Values estimated by a neural network for known or invented materials (not first-principles results):

ML-r2SCAN+rVV10 run on Y0.72Hf0.21Si0.07O0.872N0.512 glass (remark: a learned potential made the glass) finished: energy of formation ΔEf = -2.97 eV per atom
ML-r²SCAN run on non-crystalline Fe81Zr19 (remark: a learned potential made the glass) finished: energy of formation ΔEf = 0.06 eV per atom
ML-r2SCAN+rVV10 run on 27.9Nb2O5·52.9ZrO2·19.1La2O3 glass (remark: a learned potential made the glass) finished: energy of formation ΔEf = -3.40 eV per atom
ML-r2SCAN+rVV10 run on amorphous Al59Mo41 oxide (remark: a learned potential made the glass) finished: energy of formation ΔEf = -2.76 eV per atom
ML-r2SCAN+rVV10 run on 71Ta2O5·21Lu2O3·8La2O3 glass (remark: a learned potential made the glass) finished: energy of formation ΔEf = -3.24 eV per atom
ML-r2SCAN+rVV10 run on Nb9Te91 glass (remark: a learned potential made the glass) finished: energy of formation ΔEf = 0.03 eV per atom
ML-r2SCAN+rVV10 run on Y0.59B0.41O0.766N0.49 glass (remark: a learned potential made the glass) finished: energy of formation ΔEf = -2.63 eV per atom
ML-r2SCAN+rVV10 run on Si0.61Al0.18Y0.14Zr0.07O1.384N0.304 glass (remark: a learned potential made the glass) finished: energy of formation ΔEf = -2.80 eV per atom
ML-r2SCAN+rVV10 run on 77SrO·13GeO2·10SiO2 glass (remark: a learned potential made the glass) finished: energy of formation ΔEf = -2.95 eV per atom
ML-r2SCAN+rVV10 run on 48.1Ta2O5·32.6TiO2·19.3GeO2 glass (remark: a learned potential made the glass) finished: energy of formation ΔEf = -2.92 eV per atom
ML-r2SCAN+rVV10 run on 45.3Bi2O3·43.4La2O3·11.3PbO glass (remark: a learned potential made the glass) finished: energy of formation ΔEf = -2.39 eV per atom
ML-r²SCAN run on amorphous Fe60B18Si9Zr13 (remark: a learned potential made the glass) finished: energy of formation ΔEf = -0.10 eV per atom
ML-r2SCAN+rVV10 run on 62.6HfO2·22.7Al2O3·14.7WO3 glass (remark: a learned potential made the glass) finished: energy of formation ΔEf = -3.31 eV per atom
ML-r2SCAN+rVV10 run on Ge5Si60Te35 glass (remark: a learned potential made the glass) finished: energy of formation ΔEf = 0.12 eV per atom
ML-r2SCAN+rVV10 run on amorphous Si62Al26Ba8Zr4 oxide (remark: a learned potential made the glass) finished: energy of formation ΔEf = -3.09 eV per atom
ML-r2SCAN+rVV10 run on Ge28Te24Se48 glass (remark: a learned potential made the glass) finished: energy of formation ΔEf = -0.11 eV per atom
ML-r2SCAN+rVV10 run on 75.8TeO2·12.4Nb2O5·11.8B2O3 glass (remark: a learned potential made the glass) finished: energy of formation ΔEf = -1.69 eV per atom
ML-r2SCAN+rVV10 run on Ge40As34Se26 glass (remark: a learned potential made the glass) finished: energy of formation ΔEf = 0.00 eV per atom
ML-r2SCAN+rVV10 run on amorphous W53Si47 oxynitride with 12% N (remark: a learned potential made the glass) finished: energy of formation ΔEf = -2.34 eV per atom
ML-r2SCAN+rVV10 run on 23.5Ga2O3·32.1SiO2·27.2MgO·17.3ZnO glass (remark: a learned potential made the glass) finished: energy of formation ΔEf = -2.44 eV per atom
ML-r2SCAN+rVV10 run on amorphous Si86Sb14 oxide (remark: a learned potential made the glass) finished: energy of formation ΔEf = -2.75 eV per atom
ML-r2SCAN+rVV10 run on amorphous Hf55Te33La12 oxide (remark: a learned potential made the glass) finished: energy of formation ΔEf = -2.85 eV per atom
ML-r2SCAN+rVV10 run on amorphous Ge20Te65Se15 (remark: a learned potential made the glass) finished: energy of formation ΔEf = 0.03 eV per atom
ML-r2SCAN+rVV10 run on amorphous As22Se78 (remark: a learned potential made the glass) finished: energy of formation ΔEf = 0.03 eV per atom
ML-r2SCAN+rVV10 run on 65.5Ta2O5·16.4Bi2O3·18.2MgO glass (remark: a learned potential made the glass) finished: energy of formation ΔEf = -2.81 eV per atom
ML-r²SCAN run on non-crystalline Fe65Ta8B27 (remark: a learned potential made the glass) finished: energy of formation ΔEf = -0.02 eV per atom
ML-r2SCAN+rVV10 run on amorphous SiAlOxNy (Si:Al = 87:13, O:N = 50:50) (remark: a learned potential made the glass) finished: energy of formation ΔEf = -1.94 eV per atom
ML-r²SCAN run on amorphous Nb42Ti16Fe33Ca9 (remark: a learned potential made the glass) finished: energy of formation ΔEf = 0.23 eV per atom
ML-r2SCAN+rVV10 run on Ti23Sb9S68 glass (remark: a learned potential made the glass) finished: energy of formation ΔEf = -0.77 eV per atom
ML-r2SCAN+rVV10 run on amorphous Sb64Li19P17 oxide (remark: a learned potential made the glass) finished: energy of formation ΔEf = -1.75 eV per atom
ML-r2SCAN+rVV10 run on Pt27Si56H17 glass (ρ = 2.178 g/cm³) (remark: a learned potential made the glass) finished: energy of formation ΔEf = -0.24 eV per atom
ML-r2SCAN+rVV10 run on Ca0.41B0.32Si0.27O0.492N0.626 glass (remark: a learned potential made the glass) finished: energy of formation ΔEf = -2.02 eV per atom